A fitted model's guesses

[ML-r²SCAN] intermetallic Pd₆Au₃Ga (P2₁/m, #11), Au–Pd exchange defect, charge: 0: swap energy ΔE_swap for two nearby atoms = 0.03 eV